Please note that all values here are machine-learned estimates of the indicated method's results, not actual calculations or measurements. Some random noise has been added.

Our ML-estimated r2SCAN estimate of the interfacial work of separation for Au(111) on A-type sesquioxide-type La2O3(0001) with 1.1e15 atoms/cm² of F where the two meet (remark: not checked against measurements) is about 0.08 J/m2.
Turning to the Pt(001)-on-Hf-ended SrHfO3(010) (orthorhombic perovskite structure) interface carrying 1.1e15 C atoms per square centimetre (remark: this method failed a lab check: a work of adhesion's change between two substrates), the ML-estimated r2SCAN+rVV10 relaxed separation work (lower of the values for leaving the impurity on the film or on the substrate) amounts to 1.7 J/m².
ML-estimated r2SCAN+rVV10 | Au(111)/NiSi2(110) (fluorite structure) with 8.6 S atoms per square nanometre between film and substrate (remark: this method has passed no lab check, and failed one on pairs that react) | relaxed interfacial work of separation | 0.59 J/m²
Modelling the Ag(001)/Ta2B(101) (CuAl2 structure) boundary decorated with 0.88 ML of N (remark: this method has passed no lab check, and failed one on pairs that react) with ML-estimated r2SCAN+rVV10, one finds that the relaxed film-substrate work of separation is about 1.10 J/m2.
Applied to the CuAu(101)/rutile-type SnO2(101) stack with 9.6 atoms/nm² of Ti between the layers (remark: not checked against measurements), ML-estimated r2SCAN gives the film-substrate work of separation (including relaxation, with the impurity remaining on the surface where it is more stable) as about 1.85 J/m².
Turning to Cr(110) on TiB(210) (FeB structure) with 8.9 atoms of Cl per square nanometre between them (remark: this method has passed no lab check, and failed one on pairs that react), the ML-estimated r2SCAN+rVV10 relaxed interfacial work of separation amounts to 0.5 J/m².
Checked the ML-estimated r2SCAN+rVV10 interfacial work of separation for Co(0001) on YOF(0001) (rhombohedral oxyfluoride structure) with 0.43 ML of Cr between them (remark: this method failed a lab check: a work of adhesion's change between two substrates) and got 1.15 J/m2.
This section concerns Cu3Au(111) deposited over H impurities at 5.3e14 cm⁻² on SrO(001) (rock salt structure) (remark: this method failed a lab check: a work of adhesion's change between two substrates), whose relaxed film-substrate work of separation in ML-estimated r2SCAN+rVV10 is 1.0 J/m².
The ML-estimated r2SCAN work of separation (relaxed separated slabs minus the joined interface, per unit area, with the impurity on its preferred side) for Tl(0001) on Pd2Si(0001) (Fe2P structure) with a sheet density of 1.2e15 C atoms per cm² between them (remark: not checked against measurements) is about 0.4 J/m².
Note on Mo(110) on TiN(110) (rock salt structure) with 11.9 atoms of C per square nanometre where the two meet (remark: not checked against measurements): interfacial work of separation with ML-estimated r2SCAN is 3.02 J/m2.
Using ML-estimated r2SCAN, we find that the impurity-modified work of separation for Co2Si-type Ni2Si(210) covered first with 4.8 atoms of B per square nanometre and then with NiAl(110) (remark: not checked against measurements) is 3.0 J/m².
System: a layer of Co(0001) on a substrate of VB(111) (CrB structure) with N at an areal density of 14.3 nm^-2 sandwiched between them (remark: this method has passed no lab check, and failed one on pairs that react); functional: ML-estimated r2SCAN+rVV10; film-substrate work of separation (including relaxation, with the impurity remaining on the surface where it is more stable): about 2.52 J/m2.
The value we adopt for the ML-estimated r2SCAN work of separation of the TiN(001)/PtSi(111) (MnP structure) interface with 4.5 atoms/nm² of B (remark: not checked against measurements) is about 1.3 J/m².
Entry for the Pt(001)/Si2N2O(110) (sinoite structure) junction incorporating 0.54 ML of B (remark: not checked against measurements): ML-estimated r2SCAN impurity-modified work of separation = 1.85 J/m².
For the relaxed separation energy per unit area of an overlayer of Cu(001) on W5Si3(101) (W5Si3 structure) with O impurities at 7.7e14 cm⁻² at the buried interface (remark: this method has passed no lab check, and failed one on pairs that react), ML-estimated r2SCAN+rVV10 yields 1.58 J/m².
